Machine-learning estimates for real and hypothetical materials (not first-principles results):

With ML-r²SCAN with HSE06 band edges, we obtain for N on Zn's site in K2ZnSb(SH)S3 in P-1 (in the growth that favours it most) (remark: further charges may be stable) an E_form (EF at midgap) of 2.94 eV.

With ML-r²SCAN+rVV10 with HSE06 band edges, we obtain for a V_Mg center in Mg6Re6Te15As2Se3 in I-43m, #217 (at the chemical potential limit most favorable to the defect) (remark: further charges may be stable) an E_form (EF at midgap) of 1.14 eV.

Calculations on P on S's site in Na3Y3Bi4Te3S12 in P-1 (in the growth that favours it most) with ML-r²SCAN+rVV10 with HSE06 band edges (remark: further charges may be stable) yield an E_form (EF at midgap) of 1.81 eV.

With ML-r²SCAN with HSE06 band edges, we obtain for an In_i center in In7AlAs8 in F-43m, #216 (at the chemical potential limit most favorable to the defect) (remark: further charges may be stable) an E_form (EF at midgap) of 1.83 eV.

Calculations on an In_Ge center in Ge(SO3)2 in Pbca, #61 (at the chemical potential limit most favorable to the defect) with ML-r²SCAN with HSE06 band edges (remark: further charges may be stable) yield an E_form (EF at midgap) of 1.19 eV.

Calculations on a Sb_Te center in GaTeI in Pnnm, #58 with an ML model of the study of a defect (r²SCAN+rVV10, against HSE06's band edges, with one trapped carrier's self-interaction removed) (remark: further charges may be stable) yield a defect formation energy E_f (EF at midgap, most favorable chemical potentials) of 0.51 eV.

With ML-r²SCAN with HSE06 band edges, we obtain for a N_O center in SrLa2O4 in Fd-3m, #227 (at the chemical potential limit most favorable to the defect) (remark: further charges may be stable) an E_form (EF at midgap) of 1.61 eV.

With ML-r²SCAN with HSE06 band edges, we obtain for a V_Se center in C2H6OSe in P-1, #2 (at the chemical potential limit most favorable to the defect) (remark: further charges may be stable) an E_form (EF at midgap) of 1.36 eV.

With an ML model of the study of a defect (r²SCAN+rVV10, against HSE06's band edges), we obtain for a Mn_i center in GaS in P63/mmc, #194 (remark: further charges may be stable) a defect formation energy E_f (EF at midgap, most favorable chemical potentials) of 1.62 eV.

Calculations on a V_Rb center in Rb2GeF6 in P-3m1, #164 (at the chemical potential limit most favorable to the defect) with ML-r²SCAN with HSE06 band edges (remark: further charges may be stable) yield an E_form (EF at midgap) of -0.82 eV.

Calculations on a C_N center in MgHfN2 in I41/amd, #141 (at the chemical potential limit most favorable to the defect) with ML-r²SCAN with HSE06 band edges (remark: further charges may be stable) yield an E_form (EF at midgap) of 1.80 eV.

With an ML model of the study of a defect (r²SCAN, against HSE06's band edges), we obtain for interstitial H in In4SeS5 in Pmmn (remark: further charges may be stable) a defect formation energy E_f (EF at midgap, most favorable chemical potentials) of 0.10 eV.